{"compound": "a-N0.58Ge0.42", "method": "ML-r2SCAN+D3", "remark": "a learned potential made the glass", "energy of formation [eV/atom]": -1.0}
{"compound": "amorphous gallium yttrium oxynitride (Ga0.64Y0.36O1.054N0.297)", "method": "ML-DFT-r2SCAN", "remark": "a learned potential made the glass", "energy of formation [eV/atom]": -2.4}
{"compound": "a-S0.45Ge0.33Si0.22", "method": "ML-r2SCAN+D3", "remark": "a learned potential made the glass", "energy of formation [eV/atom]": -0.3}
{"compound": "amorphous Si12Te7S81", "method": "ML-r2SCAN+D3", "remark": "a learned potential made the glass", "energy of formation [eV/atom]": -0.2}
{"compound": "amorphous Si83Sc17 oxide", "method": "ML-DFT-r2SCAN", "remark": "a learned potential made the glass", "energy of formation [eV/atom]": -3.0}
{"compound": "amorphous As75La25 oxynitride with 22% N", "method": "ML-DFT-r2SCAN", "remark": "a learned potential made the glass", "energy of formation [eV/atom]": -2.0}
{"compound": "a-La0.54Si0.27Ta0.19O1.82", "method": "ML-DFT-r2SCAN", "remark": "a learned potential made the glass", "energy of formation [eV/atom]": -3.4}
{"compound": "a-Se0.42As0.25Ge0.23Te0.1", "method": "ML-r2SCAN+D3", "remark": "a learned potential made the glass", "energy of formation [eV/atom]": 0.0}
{"compound": "a-S0.6Sb0.21Te0.19", "method": "ML-r2SCAN+D3", "remark": "a learned potential made the glass", "energy of formation [eV/atom]": 0.0}
{"compound": "amorphous Al85Mg11Si4 oxide", "method": "ML-DFT-r2SCAN", "remark": "a learned potential made the glass", "energy of formation [eV/atom]": -3.1}
{"compound": "amorphous S50Ga50", "method": "ML-r2SCAN+D3", "remark": "a learned potential made the glass", "energy of formation [eV/atom]": -0.8}
{"compound": "a-Si0.9Sc0.06Y0.04Ox", "method": "ML-DFT-r2SCAN", "remark": "a learned potential made the glass", "energy of formation [eV/atom]": -3.0}